ML estimates for known or invented materials:

Within ML-DFT (r2SCAN), FrLu2Tl2BiW6O24 (C2/m) is found to have an electronic dielectric permittivity εel (r2SCAN meta-GGA) of 4.17.

Within ML-DFT (r2SCAN), a C24H20Cl2O2(102) slab (P-1, No. 2) (from the bulk band edges) is found to have an ionization potential of 5.53 eV.

Cl6 Cs1 Sb1 Tl2 (R3, No. 146) was studied in ML-r2SCAN+rVV10, where its average electron effective mass equals 1.58 m0.

a MgSc gate electrode on amorphous ZrO2 was studied in ML-DFT (r2SCAN) (remark: a learned potential made the glass), where its unrelaxed Wad equals 3.40 J/m^2.

the Sr-Mg-Zn compound Sr2Mg2Zn (C2/c, No. 15) was studied in ML-DFT (r2SCAN), where its rigidity modulus equals 11.9 GPa.

Interstitial Fe in Rb2CsFeH6 (R-3m) was studied in ML-DD-RSH-CAM (remark: further charges may be stable), where its (+/0) CTL above the VBM equals 3.52 eV.

The (010) surface plane of potassium manganese sulfide KMnS2 (P-1, No. 2) was studied in ML-DFT (r2SCAN), where its γ_surf equals 0.23 J/m^2.

Within ML-hybrid DFT (HSE06), the lithium strontium copper antimonide Li2SrCu2Sb2 (R-3m, No. 166) is found to have an estimated Eg of 0.09 eV.